Estimated by a model fitted to DFT

[ML-hybrid DFT (HSE06)] monoclinic HfO2 (P21/c), interstitial C next to interstitial Li: complex binding energy (energy cost of separating the pair) for neutral pair from neutral constituents = 2.52 eV
[ML-hybrid DFT (HSE06)] 4H-silicon carbide, nearest-neighbor Ge_Si–Mo_C pair: complex binding energy (energy cost of separating the pair) for E_F at midgap = 0.14 eV
[ML-predicted hybrid DFT (HSE06)] diamond cubic silicon (Fd-3m, #227), nearest-neighbor Br_Si–Pt_Si pair: complex binding energy (energy cost of separating the pair) for Br_Si^{2+} + Pt_Si^{0} → (Br_Si-Pt_Si)^{2+} = 1.53 eV